## hexagonal MoTe₂(0001) with a hexagonal Zr(10-10) overlayer, coincidence cell 2
ML-r²SCAN+rVV10 results
remark: this method failed a lab check
work of separation (WoS): 1.51 J/m2

## Pm-3m Ca3PN(110) on R-3 TiNb3O6(10-11)
ML-r²SCAN+rVV10 results
remark: this method failed a lab check
work of separation (WoS): 1.52 J/m2

## Nowotny–Juza LiZnN(110) with a chalcopyrite CuInTe₂(110) overlayer
ML-r²SCAN+rVV10 results
remark: this method failed a lab check
work of separation (WoS): 0.83 J/m2

## cubic LiCl(100) with a tetragonal CuAu(001) overlayer
ML-r²SCAN+rVV10 results
remark: this method failed a lab check
work of separation (WoS): 0.49 J/m2

## cubic CdTe(111)B with a rhombohedral Al₄C₃(0001) overlayer
ML-r²SCAN+rVV10 results
remark: this method failed a lab check
work of separation (WoS): 0.62 J/m2

## Fm-3m RbCl(100) on Fd-3m C(100)
ML-r²SCAN+rVV10 results
remark: this method failed a lab check
work of separation (WoS): 0.30 J/m2

## fcc Cu(100) with an orthorhombic AuSn₄(010) overlayer, coincidence cell 2
ML-r²SCAN+rVV10 results
remark: this method failed a lab check
work of separation (WoS): 1.97 J/m2

## orthorhombic IrGe(001) with a body-centered cubic Li(100) overlayer
ML-r²SCAN+rVV10 results
remark: this method failed a lab check
work of separation (WoS): 2.52 J/m2

## hexagonal Pd₂Ge(11-21) with a hexagonal Re(0001) overlayer
ML-r²SCAN+rVV10 results
remark: this method failed a lab check
work of separation (WoS): 3.86 J/m2

## TiO₂(100) [P4₂/mnm] with a cubic CsBr(100) overlayer
ML-r²SCAN+rVV10 results
remark: this method failed a lab check
work of separation (WoS): 0.35 J/m2

## P63/mmc TaS2(0001) on Pm-3m NdZn(111)
ML-r²SCAN+rVV10 results
remark: this method failed a lab check
work of separation (WoS): 2.62 J/m2

## orthorhombic SrCaSi(001) with a bct In(101) overlayer
ML-r²SCAN+rVV10 results
remark: this method failed a lab check
work of separation (WoS): 1.26 J/m2

## cubic Ba₃SnO(100) with a tetragonal Nb₃B₂(111) overlayer
ML-r²SCAN+rVV10 results
remark: this method failed a lab check
work of separation (WoS): 2.02 J/m2

## face-centered cubic Pd(110) with an orthorhombic NiFe₂O₄(100) [spinel (110)] overlayer, coincidence cell 3
ML-r²SCAN+rVV10 results
remark: this method failed a lab check
work of separation (WoS): 2.29 J/m2

## I4/mmm In(101) on F-43m InP(110)
ML-r²SCAN+rVV10 results
remark: this method failed a lab check
work of separation (WoS): 0.83 J/m2

## stannite-type Cu₂CdSnTe₄(101) with an α-Al(100) overlayer
ML-r²SCAN+rVV10 results
remark: this method failed a lab check
work of separation (WoS): 1.01 J/m2

## orthorhombic CaSnO₃(001) with a hexagonal LaCu₂(10-11) overlayer, coincidence cell 2
ML-r²SCAN+rVV10 results
remark: this method failed a lab check
work of separation (WoS): 2.72 J/m2

## R-3m Ba3As2O8(0001) on Pnma Ru2Si(010)
ML-r²SCAN+rVV10 results
remark: this method failed a lab check
work of separation (WoS): 0.66 J/m2

## hexagonal NiSb(10-10) with a trigonal Sm₂O₂S(01-11) overlayer
ML-r²SCAN+rVV10 results
remark: this method failed a lab check
work of separation (WoS): 0.46 J/m2

## hexagonal MoSe₂(0001) with a cubic Ir(111) overlayer
ML-r²SCAN+rVV10 results
remark: this method failed a lab check
work of separation (WoS): 1.25 J/m2

## tetragonal SnO(001) with a rhombohedral CaCO₃(10-14) overlayer
ML-r²SCAN+rVV10 results
remark: this method failed a lab check
work of separation (WoS): 0.28 J/m2

## cubic Si(100) with an orthorhombic AgCuS(010) overlayer
ML-r²SCAN+rVV10 results
remark: this method failed a lab check
work of separation (WoS): 1.75 J/m2

## orthorhombic SrSnO₃(001) with a cubic BaZrO₃(110) overlayer, coincidence cell 2
ML-r²SCAN+rVV10 results
remark: this method failed a lab check
work of separation (WoS): 3.18 J/m2

## Cmc21 Al4CO4(110) on Pnma GeSe(100)
ML-r²SCAN+rVV10 results
remark: this method failed a lab check
work of separation (WoS): 0.56 J/m2